Estimated by a model fitted to DFT

CoSi2 (110) (Fm-3m)/W (110) (Im-3m) junction | estimated r²SCAN+rVV10 | ideal work of separation: 4.76 J/m2
VTc (100) (Pm-3m)/RbSmO2 (0001) (R-3m) junction | estimated r²SCAN+rVV10 (remark: this method failed a lab check: work of separation) | ideal work of separation: 0.41 J/m2
SrTiO3 (110) (Pm-3m)/HgCdTe2 (112) (P-4m2) [zincblende (110)] junction | estimated r²SCAN+rVV10 | ideal work of separation: 0.35 J/m2
Pt2Ge3 (100) (Pnma)/Y2Ge2O7 (100) (P43212) junction | estimated r²SCAN+rVV10 (remark: this method failed a lab check: work of separation) | ideal work of separation: 1.19 J/m2